At the ML-r2SCAN + spin-orbit coupling level, monoclinic Ba3SrAl8B8O28 (Pm) shows a r2SCAN gap with the coupling of 5.60 eV.

At the ML-r2SCAN + spin-orbit coupling level, rhombohedral Ba3Ce2Cd3As3Br11 (R3m) shows a r2SCAN gap with the coupling of 0.95 eV.

At the ML-r2SCAN + spin-orbit coupling level, tetragonal FrBaSb (P4/nmm) shows a r2SCAN gap with the coupling of 0.94 eV.

According to ML-r2SCAN + spin-orbit coupling, monoclinic CrO3 (P2_1/c) has a r2SCAN gap with the coupling of 2.33 eV.

According to ML-r2SCAN + spin-orbit coupling, triclinic BaAg2Te2Se6 (P-1) has a r2SCAN gap with the coupling of 0.65 eV.

At the ML-r2SCAN + spin-orbit coupling level, triclinic C9H6N2S (P-1) shows a r2SCAN gap with the coupling of 2.57 eV.

At the ML-r2SCAN + spin-orbit coupling level, orthorhombic SrTmInO4 (Pmc2_1) (remark: 4f levels left out) shows a r2SCAN gap with the coupling of 3.39 eV.

According to ML-r2SCAN + spin-orbit coupling, trigonal ZnGeS2 (P3m1) has a r2SCAN gap with the coupling of 1.49 eV.